Machine-learning estimates, not calculations

wurtzite BeO (P63mc), Na on the Be sublattice in the first coordination shell of a single Cu interstitial by ML-predicted HSE06 (remark: shallow levels aren't counted) → transition level for +2/+1 relative to the VBM 0.75 eV
diamond-cubic Ge (Fd-3m), complex of Cl replacing a Ge atom and a F interstitial by estimated HSE06 (remark: shallow levels aren't counted) → transition level for +2/0 relative to the VBM 0.53 eV
C (Fd-3m), first-neighbour pair formed by Te occupying one C site and an interstitial O atom by ML-HSE06 (remark: shallow levels aren't counted) → 0/-1 level relative to the VBM 4.47 eV
α-Al2O3 (R-3c), Y on Al's site next to interstitial vanadium (V, which isn't a vacancy) by ML-predicted HSE (remark: shallow levels aren't counted) → (2+/+) CTL above the VBM 4.1 eV
crystalline InGaZnO4, with Ga and Zn ordered in rows, Si-on-In substitution and one Ca atom in place of a host Ga atom on neighbouring sites by ML-HSE06 (remark: shallow levels aren't counted) → transition level above valence band (+1/0) 0.47 eV
rutile TiO2, nearest-neighbour configuration of Mo at a site normally held by Ti and a single Ge atom replacing Ti by surrogate HSE06 (remark: shallow levels aren't counted) → thermodynamic +1/0 level above the valence band 2.9 eV
HfZrO4 (Pc), Sr-on-Hf substitution adjacent to one W atom in place of a host Hf atom, an ordered alloy by ML-predicted HSE06 (remark: shallow levels aren't counted) → thermodynamic -3/-4 level above the valence band 5.21 eV
Si2N2O (Cmc21), complex of F at a N site and Li replacing a Si atom by ML-predicted HSE06 (remark: shallow levels aren't counted) → energy of the -2/-3 transition above the valence band top 4.95 eV